Rough figures, taken from calculations and perturbed at random

## HfZrO4 in Pc, La on Hf's site next to Ta on Hf's site, an ordered alloy
approximate HSE06 results
remark: the host may rearrange around La_Hf–Ta_Hf(+2)
transition level above valence band (+2/+1): -0.21 eV